# Estimates from a network trained on simulations for possibly hypothetical materials (not simulated directly)

With ML-DFT-HSE06, we obtain for Pb₃V₂O₈ (R-3, No. 148) an estimated electronic band gap of 3.98 eV. With ML-DFT-HSE06, we obtain for Au₃S (Cmcm, No. 63) an estimated electronic band gap of 0.00 eV.